Estimated by a model fitted to DFT

hexagonal yttrium diboride (101̄1)/C49 zirconium disilicide (001) interface; ML-predicted r²SCAN+rVV10; interface separation energy 2.1 J/m^2
orthorhombic dicobalt silicide (100)/C15 MgCu₂(110) interface; ML-predicted r²SCAN+rVV10; interface separation energy 3.9 J/m^2
α-MoGe₂(101)/monoclinic tantalum triselenide (001) interface; ML-predicted r²SCAN+rVV10; interface separation energy 1.4 J/m^2
I4/mmm TiAl3(001) on Fd-3m Bi2Ir2O7(111); ML-predicted r²SCAN+rVV10; interface separation energy 3.6 J/m^2
cubic germanium(110)/M'-GdTaO₄(001) interface; ML-predicted r²SCAN+rVV10; interface separation energy 0.7 J/m^2
α-Al(100)/cubic iron(II,III) oxide (110) interface; ML-predicted r²SCAN+rVV10; interface separation energy 2 J/m^2
hexagonal beryllium(101̄1)/B2 TiRe(100) interface; ML-predicted r²SCAN+rVV10; interface separation energy 5 J/m^2
Ru-terminated ruthenium monosilicide (111) (caesium chloride structure)/thallium(0001) interface; ML-predicted r²SCAN+rVV10 (remark: this method has passed no lab check, and failed one on pairs that react); work of interfacial separation per unit area 1.9 J/m^2
L21 Co₂FeAl(111)/MAX-phase Ti₂AlN(0001) interface; ML-predicted r²SCAN+rVV10; interface separation energy 5 J/m^2
cubic TbHg(111)/hexagonal lanthanum(0001) interface; ML-predicted r²SCAN+rVV10; interface separation energy 2.1 J/m^2
hexagonal vanadium aluminum carbide (0001)/AlB2-type yttrium disilicide (101̄1) interface; ML-predicted r²SCAN+rVV10; interface separation energy 3.7 J/m^2
yttrium orthoaluminate (001) (orthorhombic perovskite structure)/calcium(111) interface; ML-predicted r²SCAN+rVV10 (remark: this method failed a lab check: a work of adhesion's change between two substrates); work of interfacial separation per unit area 1.1 J/m^2
trigonal calcium iodide (0001)/corundum-type Mg₄Nb₂O₉(0001) interface; ML-predicted r²SCAN+rVV10; interface separation energy 0.3 J/m^2
cubic lead titanate (100)/cubic ceria(111) interface; ML-predicted r²SCAN+rVV10; interface separation energy 1.1 J/m^2
P21/c Bi2O3(010) on Fm-3m SrO(100); ML-predicted r²SCAN+rVV10; interface separation energy 0.4 J/m^2
tetragonal bismuth oxyselenide (103)/mullite-type Bi₂Al₄O₉(100) interface; ML-predicted r²SCAN+rVV10; interface separation energy 0.4 J/m^2
I4/mcm Ta2Ni(110) on R-3m Bi4Se3(0001); ML-predicted r²SCAN+rVV10; interface separation energy 2.8 J/m^2
Al(001) on Sr-ended SrSnO3(010) (orthorhombic perovskite structure); ML-predicted r²SCAN+rVV10 (remark: this method failed a lab check: a work of adhesion's change between two substrates); work of interfacial separation per unit area 1.4 J/m^2
molybdenum monoboride (110) (α-MoB structure)/zinc(0001) interface; ML-predicted r²SCAN+rVV10 (remark: this method has passed no lab check, and failed one on pairs that react); work of interfacial separation per unit area 2.5 J/m^2
tetragonal barium tritelluride (101)/trigonal AgScSe₂(101̄2) interface; ML-predicted r²SCAN+rVV10; interface separation energy 0.5 J/m^2
cubic hafnium nitride (100)/tetragonal Cr₅B₃(112) interface; ML-predicted r²SCAN+rVV10; interface separation energy 3.8 J/m^2
trigonal hafnium disulfide (0001)/cubic rubidium selenide (111) interface; ML-predicted r²SCAN+rVV10; interface separation energy 0.3 J/m^2
zirconia(001) (baddeleyite structure)/AgMg(110) interface; ML-predicted r²SCAN+rVV10 (remark: this method failed a lab check: a work of adhesion's change between two substrates); work of interfacial separation per unit area 1.2 J/m^2
Fm-3m Cu(111) on Pmc21 ScAlN2(110) [wurtzite (10-10)]; ML-predicted r²SCAN+rVV10 (remark: this method failed a lab check: work of separation); interface separation energy 1.9 J/m^2